Estimates, from a fitted model

# ML-estimated volume per atom [Å³]; ML-estimated modulus of rigidity [GPa]; ML-estimated characteristic Debye temperature [K]; ML-estimated formation enthalpy [eV/atom]; ML-estimated T_m [kelvins]
Ba3DyAsO3 23.8 33 251 -2.72 2112
Ag5V0.1Ge0.9O4 14.76 18 201 -0.65 1063
Zn3Al4(OF)6 (No. 217) 10.17 71 579 -3.15 1592
La3ReTe8 30.9 24 181 -1.11 1484
AsCl3O (No. 33) 24.7 5.7 167 -0.82 289
Mo2B3 9.36 210 792 -0.50 2735
SnS2I6F2 34.8 5.7 113 -0.55 421
MnH8N2F4 8.45 14 390 -1.32 522
Fe6Ni6Si (No. 227) 11.54 72 416 -0.18 1484
Pt2SF14 13.59 10 187 -1.61 412
ZrPd2Ge 16.24 37 225 -0.83 1683
In2PtC4N4 19.51 11 186 0.20 735
Cr2TeO3As2 16.09 33 290 -1.28 1317
TaBiPb4O8 16.28 35 228 -1.66 1284
NbSbO5 12.23 79 495 -2.20 1626
RbBaFe3F12 14.67 24 314 -2.93 972
BCS3CsF6 18.46 5.3 169 -1.81 398
Ti2SnN 14.36 74 413 -1.15 2039
KAg2Li4B7O14 (P-1) 10.89 26 424 -2.35 1036
Ge2P2S7 24.2 11 217 -0.32 746
RbEr(TeO4)2 14.93 36 312 -1.93 1456
OsC4F2O4 15.68 6.8 192 -1.02 497
RuBiS 19.30 73 324 -0.30 1392
NdSm3B4O12 11.77 57 467 -3.39 1784
EuAl2H2 16.29 37 383 -0.41 1100
V2ZnCo3H2O10 10.73 44 458 -1.77 1239
LiAlC16I12O4F24 20.0 4.1 138 -1.19 400
Hg6Ge2O7 17.14 21 187 -1.00 894
Zn2SnS4 (No. 11) 22.0 22 265 -0.78 1206
YCuPb 22.2 46 280 -0.47 1480
NdDy4Cu3O12 12.15 72 416 -2.72 1849
CsEr6CCl12 26.5 16 199 -2.27 1136